Predictions of a model fitted to DFT for possibly hypothetical materials (not calculations).

Al4PSb3 [I-42m], B_i, in the growth that favours it most | ML-r2SCAN+rVV10 with HSE06 band edges (remark: further charges may be stable) | defect formation energy with EF halfway between the VBM and CBM 3.66 eV
AlSiTe3 [R-3m], Te vacancy, in the growth that favours it most | ML-r2SCAN+rVV10 with HSE06 band edges (remark: further charges may be stable) | defect formation energy with EF halfway between the VBM and CBM 1.71 eV
As4In2MgSn [I-42m], N_i | an ML model of the study of a defect (r2SCAN+rVV10, against HSE06's band edges) (remark: further charges may be stable) | E_form (mid-gap Fermi level, growth conditions favoring the defect) 3.70 eV
Cu4KNa7P4 [Cmcm], V_P, in the growth that favours it most | ML-r2SCAN+rVV10 with HSE06 band edges (remark: further charges may be stable) | defect formation energy with EF halfway between the VBM and CBM 1.44 eV
NiO [P4/nmm], interstitial Ni, in the growth that favours it most | ML-r2SCAN+rVV10 with HSE06 band edges (remark: further charges may be stable) | defect formation energy with EF halfway between the VBM and CBM 4.35 eV
tetragonal magnesium orthotitanate, F_O, in the growth that favours it most | ML-r2SCAN with HSE06 band edges (remark: further charges may be stable) | defect formation energy with EF halfway between the VBM and CBM -1.13 eV
Sr3Ta3Nb3Si4O26 [P-62m], Nb vacancy, in the growth that favours it most | ML-r2SCAN with HSE06 band edges (remark: further charges may be stable) | defect formation energy with EF halfway between the VBM and CBM 6.20 eV
BeCu2GeS4 [I-42m], Mg_i | an ML model of the study of a defect (r2SCAN+rVV10, against HSE06's band edges) (remark: further charges may be stable) | E_form (mid-gap Fermi level, growth conditions favoring the defect) 3.37 eV
GeO4Pt [P2/c], La_O, in the growth that favours it most | ML-r2SCAN with HSE06 band edges (remark: further charges may be stable) | defect formation energy with EF halfway between the VBM and CBM 7.22 eV
AsBeGeP [Cc], Cu_Ge | an ML model of the study of a defect (r2SCAN, against HSE06's band edges) (remark: further charges may be stable) | E_form (mid-gap Fermi level, growth conditions favoring the defect) 1.65 eV
Sr9Y2Cr4O18 [P-1], O vacancy, in the growth that favours it most | ML-r2SCAN with HSE06 band edges (remark: further charges may be stable) | defect formation energy with EF halfway between the VBM and CBM 1.10 eV
Sc2S3 (scandium(III) sulfide) [Fddd], F_S, in the growth that favours it most | ML-r2SCAN with HSE06 band edges (remark: further charges may be stable) | defect formation energy with EF halfway between the VBM and CBM 0.13 eV
F4SrZn [I41/a], S_F, in the growth that favours it most | ML-r2SCAN with HSE06 band edges (remark: further charges may be stable) | defect formation energy with EF halfway between the VBM and CBM 2.32 eV
Cs2RhU3O12 [R-3m], Nb on U's site, in the growth that favours it most | ML-r2SCAN with HSE06 band edges (remark: further charges may be stable) | defect formation energy with EF halfway between the VBM and CBM 1.48 eV
As3In4P [Pmm2], Cr_In, in the growth that favours it most | ML-r2SCAN+rVV10 with HSE06 band edges (remark: further charges may be stable) | defect formation energy with EF halfway between the VBM and CBM 1.65 eV
GaIn3O6 [Ia-3], H_i | an ML model of the study of a defect (r2SCAN, against HSE06's band edges) (remark: further charges may be stable) | E_form (mid-gap Fermi level, growth conditions favoring the defect) -0.36 eV
BFN2Sr2 [Pnma], Be_B, in the growth that favours it most | ML-r2SCAN with HSE06 band edges (remark: further charges may be stable) | defect formation energy with EF halfway between the VBM and CBM 1.18 eV
La2O6PdSi [C2/c], V_La, in the growth that favours it most | ML-r2SCAN with HSE06 band edges (remark: further charges may be stable) | defect formation energy with EF halfway between the VBM and CBM 2.07 eV
Rb2Bi2(SeO3)3F2 [Cm], Mg on O's site, in the growth that favours it most | ML-r2SCAN with HSE06 band edges (remark: further charges may be stable) | defect formation energy with EF halfway between the VBM and CBM 3.30 eV
FrMgSb [P4/nmm], V_Fr, in the growth that favours it most | ML-r2SCAN+rVV10 with HSE06 band edges (remark: further charges may be stable) | defect formation energy with EF halfway between the VBM and CBM 0.32 eV
GeS2 (germanium disulfide) [P21/c], Cu_Ge | an ML model of the study of a defect (r2SCAN+rVV10, against HSE06's band edges, with one trapped carrier's self-interaction removed) (remark: further charges may be stable) | E_form (mid-gap Fermi level, growth conditions favoring the defect) 1.68 eV
AlAsSeZn [R3m], Ti_Al | an ML model of the study of a defect (r2SCAN, against HSE06's band edges) (remark: further charges may be stable) | E_form (mid-gap Fermi level, growth conditions favoring the defect) 1.73 eV
MgO8Zn7 [P3m1], Au_Mg | an ML model of the study of a defect (r2SCAN, against HSE06's band edges) (remark: further charges may be stable) | E_form (mid-gap Fermi level, growth conditions favoring the defect) 2.61 eV
Ba4Nb2O9 [P21/c], O_i, in the growth that favours it most | ML-r2SCAN with HSE06 band edges (remark: further charges may be stable) | defect formation energy with EF halfway between the VBM and CBM 0.87 eV